* WO₃ (001) covered by Fe (110): ML-r²SCAN+rVV10 with HSE06 band edges n-type Schottky barrier height 0.09 eV